Read every value below as a machine-learned estimate of what the stated method would give, not as a calculation or measurement. Some random noise has been added.

For the binding energy (neutral pair relative to its separate neutral parts, positive if bound) of the first-neighbour pair formed by the Li_B substitutional defect and Sc on the B sublattice in BN (F-43m), surrogate HSE06 yields -0.2 eV.
For the nearest-neighbour configuration of an extra O atom between lattice sites and the Cr interstitial in BN (P63/mmc), the binding energy (neutral pair relative to its separate neutral parts, positive if bound) at the surrogate HSE06 level of theory is about 4.1 eV.
The value we adopt for the surrogate HSE06 complex binding energy (sum of the two neutral formation energies minus that of the neutral pair) of a pair of adjacent defects in In2O3 comprising Ag at an interstitial site and an extra H atom between lattice sites is 0.60 eV.
Within surrogate HSE06, the total cluster binding energy for a single ZnBeV defect in germanium (remark: all defects neutral) comes to 1.7 eV.
This section concerns a single vanadium interstitial in the interfacial region of Rh2Ge/SiGe(001) (remark: an idealized interface), whose segregation energy (minimum dopant energy over interface sites minus its energy within the semiconductor) in surrogate r2SCAN is -1.93 eV.
If surrogate HSE06 is used for an interstitial C atom and the Ni interstitial on neighbouring sites in germanium, the resulting neutral-state binding energy is 1.3 eV.
With surrogate HSE06, the defect-pair binding energy for a defect pair in SiGe, ordered as zinc blende (the real alloy is random) with Sb occupying one Si site next to the Pt-on-Si substitution (remark: all defects neutral) is about 1.69 eV.
At the surrogate r2SCAN level, the relaxed interfacial work of separation for the Sb(0001)/W2B(101) (CuAl2 structure) junction incorporating 13.8 atoms of H per square nanometre (remark: not checked against measurements) is 0.26 J/m2.
With exchange and correlation described by surrogate HSE06, the pair binding strength (energy by which the neutral pair lies below its separate neutral constituents) for an extra H atom between lattice sites and Cd substituting for Zn in adjacent positions in the ZnO (P63mc) lattice is about 1.15 eV.
Going by surrogate r2SCAN+rVV10, the work of separation (relaxed, with the impurity staying on whichever surface gives the lower energy) for Zn(0001) on orthorhombic perovskite-type LaScO3(100) with O at 0.45 monolayer coverage between them (remark: this method failed a lab check: a work of adhesion's change between two substrates) should be 1.5 J/m².
If surrogate HSE06 is used for a pair of adjacent defects in litharge-type SnO comprising an extra Li atom between lattice sites and a single Li atom replacing Sn, the resulting association energy (energy released on pairing, with all species neutral) is 1.4 eV.
In the surrogate r2SCAN description of an interface holding H at 0.65 monolayer coverage between Al(111) and TaB(101) (CrB structure) (remark: not checked against measurements), the relaxed separation work (lower of the values for leaving the impurity on the film or on the substrate) is about 1.20 J/m2.
Method: surrogate HSE06; property: pairing energy (isolated neutral defects minus neutral pair, positive if bound); structure: AlAs containing a single Mg atom replacing Al and Li at a site normally held by Al as nearest neighbours; value: 0.3 eV.
